ML-r²SCAN with HSE06 band edges predicts that In/4H-SiC(000-1) (remark: this method failed a lab check) has an electron barrier of 2.61 eV.
ML-GW (G₀W₀@r²SCAN) predicts that LiGa$_{20}$Ag$_{3}$Se$_{32}$ [Cmc2$_{1}$] has an estimated band gap of 1.88 eV.